Output of a DFT surrogate for materials that may not exist

When Cs$_3$K$_{11}$Pa$_3$Pb$_2$F$_{37}$(1 1 6) surface (I-4m2) is calculated with ML-DFT (r2SCAN), the E$_{vac}$ − E$_{VBM}$ is 7.54 eV.

We ran ML-DFT (r2SCAN) on the (0001) surface of Sr3FeTa2O9 (P-3m1) and found that its E$_{vac}$ − E$_{VBM}$ is 2.47 eV.

We ran ML-r2SCAN+rVV10 on NbAg$_3$Se$_2$S$_2$(0 0 1) surface (Amm2) and found that its E$_{vac}$ − E$_{VBM}$ is 5.16 eV.

We ran ML-DFT (r2SCAN) on Ba$_2$Be$_2$Ga$_2$HF$_{13}$(0 1 2) surface (P-1) and found that its E$_{vac}$ − E$_{VBM}$ is 8.46 eV.

When the (0001) face of zinc metatitanate (ZnTiO$_3$) (R-3) is calculated with ML-DFT (r2SCAN), the E$_{vac}$ − E$_{VBM}$ is 6.59 eV.

When HgI$_3$(0 0 1) surface (C2) is calculated with ML-r2SCAN+rVV10, the E$_{vac}$ − E$_{VBM}$ is 6.30 eV.

We ran ML-DFT (r2SCAN) on NaBeP(20-21) surface (P6$_3$/mmc) and found that its E$_{vac}$ − E$_{VBM}$ is 4.13 eV.

When MgSbAsO$_4$(2 0 1) surface (Pbam) is calculated with ML-r2SCAN+rVV10, the E$_{vac}$ − E$_{VBM}$ is 5.78 eV.

We ran ML-DFT (r2SCAN) on the (10-10) face of silver indium oxide (AgInO$_2$) (P6$_3$/mmc) and found that its E$_{vac}$ − E$_{VBM}$ is 5.65 eV.

When Fr$_2$HgF$_4$(2 1 1) surface (I4/mmm) is calculated with ML-DFT (r2SCAN), the E$_{vac}$ − E$_{VBM}$ is 5.55 eV.

We ran ML-r2SCAN+U on AlHfMo$_3$O$_8$(10-10) surface (P6$_3$mc) and found that its E$_{vac}$ − E$_{VBM}$ is 5.00 eV.

We ran ML-DFT (r2SCAN) on LuAl$_3$(BO$_3$)$_4$(10-14) surface (R32) and found that its E$_{vac}$ − E$_{VBM}$ is 6.98 eV.

When the (11-20) face of B$_3$O$_3$(AsO$_4$) (R3m) is calculated with ML-DFT (r2SCAN), the E$_{vac}$ − E$_{VBM}$ is 8.43 eV.

We ran ML-DFT (r2SCAN) on SnPa$_4$O$_{11}$(1 0 0) surface (P2/c) and found that its E$_{vac}$ − E$_{VBM}$ is 5.84 eV.

When Mg$_4$ZnSe$_5$(10-12) surface (P-3m1) is calculated with ML-DFT (r2SCAN), the E$_{vac}$ − E$_{VBM}$ is 5.44 eV.

We ran ML-DFT (r2SCAN) on Si$_2$HfO$_6$(1 0 1) surface (Pnma) and found that its E$_{vac}$ − E$_{VBM}$ is 7.40 eV.

We ran ML-DFT (r2SCAN) on CsSi$_3$BP$_4$(1 0 -1) surface (P2$_1$/m) and found that its E$_{vac}$ − E$_{VBM}$ is 3.52 eV.

We ran ML-r2SCAN+rVV10 on the (010) surface of Cs2ZnVS4 (Fddd) and found that its E$_{vac}$ − E$_{VBM}$ is 3.31 eV.

We ran ML-DFT (r2SCAN) on the (1 1 2) face of lithium zirconium nitride (Li$_2$ZrN$_2$) (I4$_1$/acd) and found that its E$_{vac}$ − E$_{VBM}$ is 3.18 eV.

When Rb$_2$CaBr$_2$F$_2$(1 1 4) surface (I4/mmm) is calculated with ML-r2SCAN+U+rVV10, the E$_{vac}$ − E$_{VBM}$ is 6.08 eV.

When Ga$_4$Ti$_7$O$_{20}$(3 1 -2) surface (C2/m) is calculated with ML-DFT (r2SCAN), the E$_{vac}$ − E$_{VBM}$ is 7.28 eV.

When B$_5$As$_3$O$_3$(0 1 0) surface (Pna2$_1$) is calculated with ML-r2SCAN+rVV10, the E$_{vac}$ − E$_{VBM}$ is 5.58 eV.

We ran ML-r2SCAN+U on the (001) surface of TlSrVO4 (P212121) and found that its E$_{vac}$ − E$_{VBM}$ is 5.81 eV.

We ran ML-r2SCAN+rVV10 on K$_2$Ti$_2$Se$_5$(1 1 0) surface (C2/c) and found that its E$_{vac}$ − E$_{VBM}$ is 4.96 eV.

We ran ML-DFT (r2SCAN) on BaBe$_3$S$_4$(2 3 0) surface (Pmn2$_1$) and found that its E$_{vac}$ − E$_{VBM}$ is 5.48 eV.

When double perovskite strontium nickel tungstate(1 0 0) surface (I4/m) is calculated with ML-DFT (r2SCAN), the E$_{vac}$ − E$_{VBM}$ is 5.78 eV.

When Al$_2$P$_2$O$_7$·2H$_2$O(1 1 0) surface (P-1) is calculated with ML-r2SCAN+rVV10, the E$_{vac}$ − E$_{VBM}$ is 7.52 eV.

When Zn$_4$MnTe$_5$(2 1 0) surface (I-4) is calculated with ML-r2SCAN+rVV10, the E$_{vac}$ − E$_{VBM}$ is 5.43 eV.

We ran ML-DFT (r2SCAN) on Na$_2$BiGaSe$_4$(0 1 0) surface (P2/c) and found that its E$_{vac}$ − E$_{VBM}$ is 5.29 eV.

We ran ML-r2SCAN+rVV10 on the (010) surface of SiH2S (Amm2) and found that its E$_{vac}$ − E$_{VBM}$ is 6.23 eV.

We ran ML-r2SCAN+rVV10 on KTbBeTe$_3$(0 2 1) surface (Cmcm) (remark: 4f levels left out) and found that its E$_{vac}$ − E$_{VBM}$ is 4.90 eV.

We ran ML-DFT (r2SCAN) on MgGeTeO$_6$(01-12) surface (R3) and found that its E$_{vac}$ − E$_{VBM}$ is 7.61 eV.